The numbers that follow are not calculations or measurements: all are machine-learned estimates of what the specified method would give. Some random noise has been added.

The ML-estimated r²SCAN data give the relaxed work of separation for the W(110)/ZrO2(110) (polar orthorhombic hafnia structure) interface after the addition of F at a dose of 1.1e15 cm^-2 (remark: not checked against measurements) as about 0.8 J m⁻².
ML-estimated HSE pairing energy (neutral pair from neutral constituents, positive if bound) for La on Al's site next to Zn on Al's site in α-Al2O3 (R-3c): about 0.95 eV.
Entry for Pt at an interstitial site at the interface of Ga2O3 on Si(001) (remark: an idealized interface; a learned potential made the glass): ML-estimated r²SCAN segregation energy (energy change on moving the dopant from inside the semiconductor to its most stable interface site) = -0.8 eV.
The table lists the ML-estimated HSE binding energy (positive if they attract) (between neutral defects) for Sb on O's site next to interstitial Cr in α-quartz SiO2 (P3221) as 4.3 eV.
For the H interstitial neighboring a Te substitutional on O in α-quartz germanium dioxide, the binding energy (positive if they attract) (between neutral defects) expected from ML-estimated HSE is -0.5 eV.
Using ML-estimated HSE, we find that the interstitial trapping energy (energy before capture minus energy after, neutral charge states throughout) for the Zr_i defect attached to a vacancy with one As on neighbouring lattice sites in germanium (Ge) is 2.9 eV.
Question: For Ptᵢ-C_{O} in rutile stannic oxide, what is the binding energy (positive if they attract) (between neutral defects) in ML-estimated HSE? Answer: 3.6 eV.
Next is the LaB6 (relaxed from COD 2104747)/Si(111) interface with Ti at an interstitial site (remark: an idealized interface), where ML-estimated r²SCAN puts the segregation energy (minimum dopant energy over interface sites minus its energy within the semiconductor) at -1.40 eV.
For the Cu–Li complex (Cuᵢ–Liᵢ) in rhombohedral LaAlO₃, we find the ML-estimated HSE binding energy (positive if they attract) (between neutral defects) to be about 0.91 eV.
The entry for the Be_Ge-Hf_i associate in zincblende Si0.5Ge0.5 (F-43m, No. 216, alloy in an ordered configuration) records the ML-estimated HSE complex binding energy (energy cost of separating the pair) for neutral defects as about 2.1 eV.
ML-estimated HSE predicts the pair binding energy for neutral pair from neutral constituents (> 0 is attractive) for the Se–Y complex (Se_{O}–Y_{Si}) in alpha-quartz SiO2 (P3221) to be 1.18 eV.
Modelling Cu(001) on TaN(001) (rock salt structure) with O at 4.2 atoms per nm² trapped beneath the film (remark: this method has passed no lab check, and failed one on pairs that react) with ML-estimated r2SCAN+rVV10, one finds that the relaxed work of separation (impurity left on the energetically preferred surface) is 1.69 J m⁻².
